Neural-network predictions for known or invented materials:

At the ML-r2SCAN with HSE06's shift level, glassy Y0.72Al0.28O1.5 (remark: a learned potential made the glass; this method failed a lab check) shows a predicted Tauc gap energy E_T of 5.44 eV.

According to ML-r2SCAN with HSE06's shift, amorphous Ge79B11La10 oxynitride with 88% N (remark: a learned potential made the glass; this method failed a lab check) has a predicted Tauc gap energy E_T of 3.25 eV.